However they are worded, all statements below give machine-learned estimates of the named method's results, not calculations or measurements. Some random noise has been added.

Turning to the nickel(001)-on-N-terminated ε-TaN-structured tantalum nitride (11-21) interface carrying 1.2e15 Cl atoms per square centimetre (remark: this method has passed no lab check, and failed one on pairs that react), the ML-predicted r2SCAN+rVV10 relaxed work of separation amounts to 2.3 J/m².
If ML-predicted r2SCAN is used for Re-terminated rhenium diboride (0001) coated with platinum(001), with 6.9e14 C atoms per square centimetre at the boundary (remark: not checked against measurements), the resulting relaxed work of adhesion is about 3.8 J/m².
According to ML-predicted r2SCAN, the relaxed separation energy per unit area for chromium(110) on tantalum hemicarbide (01-12) with N at a dose of 1.3e15 cm^-2 trapped beneath the film (remark: not checked against measurements) equals 3.2 J/m².
Modelling indium(101) on Mo-terminated strontium molybdate(IV) (001) with B impurities at 1.4e15 cm⁻² between them (remark: this method has passed no lab check, and failed one on pairs that react) with ML-predicted r2SCAN+rVV10, one finds that the relaxed film-substrate work of separation is 1.11 J/m².
Method: ML-predicted r2SCAN; property: relaxed adhesion energy (work per area to split the interface, minimized over which surface keeps the impurity); structure: aluminum(111)/tetragonal zirconia-structured hafnium oxide (101) with O at a dose of 2.2e14 cm^-2 between film and substrate (remark: not checked against measurements); value: about 0.7 J/m².
Applied to the silver(111)/ruthenium dioxide (110) junction incorporating S at 0.27 monolayer coverage (remark: this method has passed no lab check, and failed one on pairs that react), ML-predicted r2SCAN+rVV10 gives the work of separation (relaxed separated slabs minus the joined interface, per unit area, with the impurity on its preferred side) as 1.1 J/m².
In the case of the silver(001)/Si-terminated trivanadium silicide (111) junction incorporating a sheet density of 1.4e15 O atoms per cm² (remark: not checked against measurements), the relaxed adhesion energy (work per area to split the interface, minimized over which surface keeps the impurity) from ML-predicted r2SCAN is about 0.6 J/m².
What does ML-predicted r2SCAN+rVV10 give for the work of separation (relaxed, with the impurity staying on whichever surface gives the lower energy) of the vanadium(110)/hafnium carbide (110) interface after the addition of 5.5 atoms of S per square nanometre (remark: this method has passed no lab check, and failed one on pairs that react)? about 3.9 J/m².
Here the interfacial work of separation (both surfaces relaxed, impurity retained by the one that binds it more strongly) for palladium(111) on PdCoO₂(01-12) with N at an areal density of 13.5 nm^-2 trapped beneath the film (remark: this method has passed no lab check, and failed one on pairs that react) is given by ML-predicted r2SCAN+rVV10 as 0.5 J/m².
Applied to titanium aluminide (101) on tantalum hemicarbide (01-12) with 5.3 F atoms per square nanometre where the two meet (remark: not checked against measurements), ML-predicted r2SCAN gives the work of separation (relaxed, with the impurity staying on whichever surface gives the lower energy) as 1.3 J/m².
